Surrogate-model predictions for materials that may not exist.

B4 Ni1 Ti1 in P6/mmm, #191 by ML-r2SCAN meta-GGA => reflectivity for light of wavelength 633 nm 50.1 %
Se2 Si1 Te1 Y4 in P2/m, #10 by ML-r2SCAN meta-GGA => CIE 1976 lightness 61.2
Ni5 Pa1 in F-43m, #216 by ML-r2SCAN meta-GGA => electron spin polarisation at εF -47 %
Cu1 In3 La2 in P3m1, #156 by ML-r2SCAN meta-GGA => CIE 1976 lightness 79.8